Output of a DFT surrogate for real and hypothetical materials (not first-principles results)

1. Hf₄Ga₂Co₃Ir₈ (Fm3̄m): ML-r2SCAN (remark: without LO-TO splitting) top zone-centre optical mode 247 cm⁻¹
2. NaY(CO₃)F₂ (Pnma): ML-r2SCAN (remark: without LO-TO splitting) top zone-centre optical mode 1586 cm⁻¹
3. Sc₄IrIn (F4̄3m): ML-r2SCAN (remark: without LO-TO splitting) top zone-centre optical mode 275 cm⁻¹
4. Mn₂TlGa₄AgO₁₂ (P1̄): ML-r2SCAN (remark: without LO-TO splitting) top zone-centre optical mode 737 cm⁻¹
5. KNpVO₆ (C2): ML-r2SCAN (remark: without LO-TO splitting) top zone-centre optical mode 889 cm⁻¹
6. Ag₃SnF₈ (C222): ML-r2SCAN (remark: without LO-TO splitting) top zone-centre optical mode 552 cm⁻¹
7. AgBrI₂ (C2/c): ML-HSEsol (remark: without LO-TO splitting) top zone-centre optical mode 175 cm⁻¹
8. TlNaH₄ (P4₂/nmc): ML-r2SCAN0 (remark: without LO-TO splitting) top zone-centre optical mode 2105 cm⁻¹
9. AlInGa₂P₂N₂ (P3̄): ML-r2SCAN (remark: without LO-TO splitting) top zone-centre optical mode 657 cm⁻¹
10. Ba₄AgF₁₀ (R3̄m): ML-PBEsol+U (remark: without LO-TO splitting) top zone-centre optical mode 384 cm⁻¹
11. NaCr(SO4)F (P3): ML-r2SCAN (remark: without LO-TO splitting) top zone-centre optical mode 1161 cm⁻¹
12. Y₁₂Zn₃Sb₂O₃₂ (P2₁): ML-r2SCAN (remark: without LO-TO splitting) top zone-centre optical mode 826 cm⁻¹